Machine-learning estimates, not calculations

1. Pnma LaGaO3(001) with a F-43m BeTe(110) overlayer: estimated r2SCAN+rVV10 work of separation 1.8 J m⁻²
2. Fd-3m MgIn2S4(100) on I-42m Cu2ZnGeS4(001): estimated r2SCAN+rVV10 work of separation 0.5 J m⁻²
3. Pnma FeB(110) with a P213 PtAl(110) overlayer: estimated r2SCAN+rVV10 work of separation 2.7 J m⁻²
4. R-3m HgIn(10-14) on Pm-3m ErMg(100): estimated r2SCAN+rVV10 work of separation 2.6 J m⁻²
5. Pnma Ni2Ge(001) on F-43m HoNiSb(110): estimated r2SCAN+rVV10 (remark: this method failed a lab check: work of separation) work of separation 2.8 J m⁻²
6. Cmcm La3TaO7(100) with a Fd-3m ZrW2(110) overlayer: estimated r2SCAN+rVV10 (remark: this method failed a lab check: work of separation) work of separation 2 J m⁻²
7. P63/mmc Cr2AlC(0001) with a Fm-3m Co2MnSi(111) overlayer: estimated r2SCAN+rVV10 work of separation 5.2 J m⁻²
8. C2/m As2Te3(001) with a R-3m RbLaSe2(11-20) overlayer: estimated r2SCAN+rVV10 work of separation 0.4 J m⁻²
9. I4/mcm Fe2B(211) with a P63/mmc Zr(10-10) overlayer: estimated r2SCAN+rVV10 work of separation 4.1 J m⁻²
10. I4/mmm TiH2(101) with a Cmcm Pd3Te2(110) overlayer: estimated r2SCAN+rVV10 work of separation 1.7 J m⁻²
11. Pt(001) on Si-ended Mo5Si3(110) (W5Si3 structure): estimated r2SCAN+rVV10 (remark: this method has passed no lab check, and failed one on pairs that react) work of separation 4.4 J m⁻²
12. C2/m TiO(001) with an I4/mmm Mn2Au(110) overlayer: estimated r2SCAN+rVV10 work of separation 2.2 J m⁻²